Predictions of a model fitted to DFT for real and hypothetical materials

Compound, Symmetry, Theory, Debye temperature of the mean phonon frequency [K]
CdAu₂F₈, P2₁/c, ML-r2SCAN, 513
TiFeB₃Ru₂C₃, P6̄m2, ML-r2SCAN, 902
AgZn2AlO4, I-42m, ML-r2SCAN+U, 653
AuSiBr₆, P1̄, ML-r2SCAN+rVV10, 271
BaPr₂SO₅, I4/mcm, ML-r2SCAN, 559
Ca3Zr2Sc6Ti13O42, P21/m, ML-r2SCAN, 729
NaYb(PO₄)₂, P1̄, ML-r2SCAN, 875
SeAuSi₂, P3̄m1, ML-r2SCAN, 403
YPaN₂Se, I4mm, ML-r2SCAN, 523
Cu₂CdGeTe₂S₂, Fmm2, ML-r2SCAN, 293
SrCaCuSbP, Fmmm, ML-r2SCAN+rVV10, 289
TlLaCoWO₆, P2₁, ML-r2SCAN+U, 581
LiB₂N₂H₁₁, P2₁/c, ML-r2SCAN+rVV10, 2153
RuOCl₂, Immm, ML-r2SCAN+rVV10, 565
Sr2LiO2F, R-3m, ML-r2SCAN, 506
CsLi₆(BO₃)₂F, Pnma, ML-r2SCAN, 905
Cd₂P₆O₁₇, I4₁22, ML-r2SCAN, 1011
LaY₂Ag₃O₆, P1, ML-r2SCAN+U, 499
Ca₄PNTe, Cmcm, ML-r2SCAN+rVV10, 386
Na₅InGaSn₇, R3̄c, ML-r2SCAN, 198
CsSiF₅, Imm2, ML-r2SCAN, 661
Cu₄Te₇WO₂₄F₈, C2/c, ML-r2SCAN+rVV10, 691
vanadium(III) fluoride, R3̄, ML-r2SCAN+U, 599
Hf₂ZrCr₃C₆, Pmc2₁, ML-r2SCAN, 777
LiPr(SeO₄)₂, P1̄, ML-r2SCAN, 753
YSn, Pm3̄m, ML-r2SCAN, 198
YZnTe, F-43m, ML-r2SCAN, 214
Sc₂In₄Ag₄Rh₃N₃, Cmcm, ML-r2SCAN+rVV10, 364
Ca3ZnMnO6, R-3c, ML-r2SCAN, 629
Ta₂CuGa₃, Cmm2, ML-r2SCAN, 320
TiReC2, I4/mmm, ML-r2SCAN, 778
TaPtAl, F4̄3m, ML-r2SCAN, 380